ML estimates for real and hypothetical materials (not first-principles results)

ML-r2SCAN run on Ca2C12Ga (space group P-3m1) finished: cohesive energy = 6.7 eV/atom
ML-r2SCAN+rVV10 run on CuIn5Te8 (space group P-42m) finished: electron mass (in the ab plane) = 0.13 m_e
ML-r2SCAN+rVV10 run on Rb2Ba21B12Sb2S43 (space group I4/mmm) finished: vibrational free energy (100 K) = 39 meV/atom
ML-r2SCAN run on K2TiSi3SO10 (space group Pca2_1) finished: largest clamped film e31f = 0.34 C/m²
ML-r2SCAN run on YAg3S3 (space group P-31m) finished: volume = 21 Å³ per atom
ML-HSE06 run on BaCuNb2O6F (space group I-4m2) finished: estimated least direct gap with spin-orbit coupling = 1.9 eV
ML-r2SCAN run on Y4AlZn2Ga (space group R-3m) finished: mean interband ε2 from 800 to 2500 nm = 18
ML-r2SCAN run on Y8P4Te3 (space group C2/m) finished: universal anisotropy index = 0.5